Q: What does ML-r2SCAN give for triclinic Ag3InZn [P-1]?
A: The bulk resistivity at room temperature is 9.1 uOhm cm.

Task: estimate the ML-r2SCAN result for a (10-10) slab of hexagonal yttrium(III) hydroxide (Y(OH)3) [P63/m].
Answer: ionization potential 5.98 eV

Task: estimate the ML-r2SCAN with HSE06 band edges result for a Ti2In5/CdZnTe2(001) Schottky contact (remark: this method failed a lab check).
Answer: electron injection barrier 0.59 eV

Q: What does an ML model of the study of adsorption in HSE06+D4 (starting from r2SCAN's structures) give for a (100)-oriented orthorhombic B2C2Mg surface [Pbcn]?
A: The O adsorption energy (HSE06+D4) is 0.15 eV.

Task: estimate the ML-PBEsol+U result for orthorhombic AlCrMgO4 [Imma].
Answer: static dielectric constant κ 8.9

Q: What does ML-HSE06 give for tetragonal CrCuSe4Zr [P42/m]?
A: The predicted E_gap is 0.58 eV.

Q: What does ML-r2SCAN+rVV10 give for a (101)-oriented triclinic Be2Hg3Se4Te surface [P1]?
A: The γ_surf is 0.39 J m⁻².

Q: What does ML-HSE06+SOC give for the Ga0.8125Al0.1875N/Al0.9375In0.0625N interface on GaN(10−10) (remark: this method failed a lab check)?
A: The conduction band offset (In0.0625Al0.9375N relative to Al0.1875Ga0.8125N) is 0.63 eV.

Q: What does an ML model of a dielectric-dependent hybrid+SOC give for CaZr0.75Ti0.25O3/BaHf0.5Sn0.5O3 on LaAl0.75In0.25O3(001) (remark: this method failed a lab check)?
A: The valence band offset (CaZr0.75Ti0.25O3 relative to BaHf0.5Sn0.5O3) is 0.30 eV.

Task: estimate the ML-r2SCAN result for a (110)-oriented orthorhombic CuSr3 surface [Cmcm].
Answer: work function Φ 2.57 eV

Q: What does ML-r2SCAN on a learned potential's paths give for Ga migration by the vacancy mechanism in Ta5Ga3 [I4/mcm] (path: the easiest)?
A: The diffusion energy barrier is 1.35 eV.

Task: estimate the ML-r2SCAN result for monoclinic CaMgN8Si4Zn2 [P2].
Answer: bulk modulus B 186 GPa